Rough figures, taken from calculations and perturbed at random

- orthorhombic Si2N2O, P_Si substitution beside F substituting for O: approximate HSE06 fixed-charge binding energy (q = +2) -1.22 eV
- 4H-SiC (P63mc), Cl_C-P_C pair: approximate HSE06 transition level below conduction band (+2/+1) 0.54 eV
- bulk 2H-WSe2, Cl_Se-Mo_W pair: approximate HSE06 binding energy (Fermi level at mid-gap) 0 eV
- bixbyite In2O3, complex of the Zr_In substitutional defect and Zr on the In sublattice at nearest-neighbour separation: approximate HSE06 binding energy (positive if they attract) (between neutral defects) -0.61 eV
- cubic Sc2O3, nearest-neighbour configuration of the Zr-on-Sc substitution and interstitial H: approximate HSE06 energy lowering upon pairing, Zr_Sc(+1) + H_i(+1) → Zr_Sc–H_i(+2) -0.42 eV
- Ge-I, Sb_Ge substitution paired with a missing Ge atom: approximate HSE06 (0/-1) level measured from the valence band maximum -0.23 eV
- TiO2 (P42/mnm), K interstitial, q = +1, rutile: approximate HSE06 migration enthalpy (along [0 0 1]) 1.55 eV
- rhombohedral LaAlO3, V_La-H_i pair: approximate HSE06 (remark: the host may rearrange around v_La–H_i(+2); a lower state of v_La–H_i(+2) may be missing) association energy for v_La(+1) + H_i(+1) → v_La–H_i(+2) 1.72 eV
- zinc-blende GaAs, O on As's site next to Se on As's site: approximate HSE06 (remark: the host may rearrange around O_As–Se_As(0); the host may rearrange around O_As(-1)) complex binding energy for total charge 0 1.02 eV
- 2H-WS2 (P63/mmc), C on S's site: approximate HSE06 transition level above valence band (0/-1) 0.55 eV
- wurtzite GaN, one H atom in an interstitial position as a nearest neighbour of the H_i defect: approximate HSE06 binding energy of the neutral pair 2.19 eV
- zinc-blende InP (F-43m), nearest-neighbour configuration of a vacancy on the In sublattice and O occupying one P site: approximate HSE06 (remark: O_P–v_In can rearrange into a lower defect; v_In(0) can rearrange into a lower defect; the host may rearrange around v_In(0); v_In can rearrange into a lower defect) binding energy, neutral complex from neutral partners 2.1 eV